Estimates, from a fitted model

Columns: ML-estimated high-frequency relative permittivity; ML-estimated highest phonon frequency [cm⁻¹]; ML-estimated heat of formation [eV/atom]; ML-estimated total thermal conductivity [W/(m K)]
monoclinic K$_{3}$AuS$_{13}$ (space group P2/c, No. 13) = 4.76 513 -0.48 0.98
Pr$_{3}$AsO$_{6}$ = 4.25 697 -3.20 1.58
Li$_{2}$Nb$_{4}$Se$_{4}$O$_{19}$ = 4.40 963 -2.00 1.69
monoclinic KMoO$_{6}$V (space group P2$_{1}$/c, No. 14) = 3.79 1047 -2.21 1.87
C$_{7}$F$_{6}$ = 2.36 1667 -0.81 3.23
cubic ZnCr$_{2}$Te$_{4}$ (space group Fd$\bar{3}$m, No. 227) = 10.5 251 -0.48 2.25
CaZn$_{2}$Sb$_{3}$As = 16.5 233 -0.41 1.39
K$_{6}$Fe$_{2}$O$_{5}$ = 3.11 555 -1.56 1.89
CdO$_{0.8}$S$_{0.2}$ = 5.6 445 -1.23 4.10
NiCl = 5.0 316 -0.67 13.1
Tb2Se3 (space group Pnma) = 8.7 212 -2.11 1.31
In$_{0.98}$Ga$_{0.02}$Sb = 15.2 189 -0.15 8.8
Cd$_{0.9}$Zn$_{0.1}$Se = 6.2 209 -0.73 3.72
Zn$_{3}$Mo$_{2}$SeS$_{11}$ = 5.9 505 -0.61 2.27
BiSbSSe$_{2}$ = 18.0 252 -0.29 0.67
In$_{7}$SbP$_{6}$ = 10.5 324 -0.31 10.6
Dy$_{2}$Ag$_{3}$H$_{9}$ = 6.2 1744 -0.25 8.0
IF = 4.41 415 -0.87 1.21
Fe$_{0.79}$Cu$_{0.21}$Cr$_{2}$S$_{4}$ = 12.2 387 -0.76 2.86
Ba$_{4}$Zn$_{2}$As$_{5}$ = 10.7 218 -1.00 1.02
Li5Pr3Si6Te18Se = 7.8 478 -0.77 0.69
BaPH5O6 (space group Cc) = 2.50 3215 -1.89 1.03
Sb0.3Y0.7PO4 = 3.09 1135 -2.92 2.34
Tl0.9Rb0.1Cl = 4.30 116 -1.16 0.333
Ti2AgBr9 = 4.69 320 -1.19 0.486
Zn$_{0.78}$Fe$_{0.22}$Se = 6.4 244 -0.75 3.95
GaLaS₄Sr = 5.5 391 -1.93 1.22
BaCu3Ti4O12 = 6.2 743 -2.61 2.91
CsGaO$_{2}$ = 3.13 734 -2.12 3.14
KTaS$_{3}$ = 7.3 427 -1.27 1.25
Sr2ZnSbP = 8.8 294 -0.96 1.30
Cs$_{5}$CoPd$_{2}$F$_{15}$ = 2.35 574 -2.36 0.85